To the reader: each result here is what a machine-learned model estimates the named functional would give, not a calculation or measurement. Some random noise has been added.

Next is the first-neighbour pair formed by Ag substituting for Si and the Ru-on-Ge substitution in SiGe, ordered as zinc blende (the real alloy is random), where surrogate HSE06 puts the pair stabilization energy (energy saved by combining two neutral defects into a neutral complex) at 0.25 eV.
Method: surrogate r2SCAN; property: dopant segregation energy (best interface site relative to the semiconductor interior, negative if the interface is preferred); structure: the NiSi2/Ge(111) interface with an interstitial Mn atom (remark: an idealized interface); value: -3.6 eV.
The entry for the first-neighbour pair formed by interstitial Ni and S occupying one O site in wurtzite ZnO records the surrogate HSE06 neutral-pair binding energy as -0.09 eV.
With exchange and correlation described by surrogate HSE06, the attachment energy (one extra neutral interstitial joining a neutral cluster, positive if bound) for the W_i defect attached to a vacancy whose nearest neighbours include four Zn in Si is 1.86 eV.
